Estimates, from a fitted model

Columns: ML-estimated thermal conductivity [W/(m K)]; ML-estimated compression modulus [GPa]
PdBr$_{4}$ is 1.69 14.6
K$_{2}$Te$_{2}$Se is 0.91 17.9
Li$_{2}$MnAs$_{3}$F$_{21}$ is 1.79 18.5
Nb$_{4}$GeS$_{4}$ is 3.41 114
RbDyCl$_{4}$ is 0.98 19.4
Ni$_{0.96}$Tl$_{0.04}$Te is 14.9 81
YbZnSb$_{2}$ is 11.3 59
PrTi2KO6 is 2.51 153
CsFe4Sb12 is 1.84 81
HoTaSe (P4/nmm, No. 129) is 9.2 98
Cu$_{9}$N$_{2}$O$_{14}$ is 2.61 73
CsNa$_{2}$I$_{3}$ (Pnma, No. 62) is 0.58 12.9
KTiS2 is 2.00 58
Mn$_{3}$Sn$_{2}$Te$_{6}$ is 1.17 27.9
EuAu$_{3}$ is 28.1 85
K$_{2}$S$_{2.85}$O$_{0.15}$ is 0.97 18.0
Ag0.1Mg0.1Au0.1Te0.7 is 0.58 37.3
Bi$_{1.96}$O$_{3}$Pr$_{0.04}$ is 1.10 60
SnS$_{0.15}$Se$_{0.85}$ is 1.05 34.4
Li$_{3}$TeGeHO$_{7}$ is 1.97 71
CaLaSeO is 13.7 75
ZrPb3O5 is 1.50 41.0
AgHoSe$_{2}$ is 0.91 56
Cd8Sn3Ge is 22.6 50
As$_{0.7}$Sb$_{0.3}$ is 6.6 45.6
RbFeGe$_{2}$TeO$_{8}$ is 2.06 53
CuCo$_{0.81}$Sn$_{1.19}$S$_{4}$ is 1.63 77
K$_{7}$Y$_{2}$PO$_{2}$F$_{14}$ is 0.88 39.3
RbCrICl$_{3}$ is 0.87 14.8
Re$_{3}$Se$_{4}$F is 1.42 35.6
K$_{3}$Sb$_{3}$Te$_{6}$As$_{2}$S$_{3}$ is 0.56 20.7
LiLuRu$_{3}$Se$_{8}$ is 1.41 78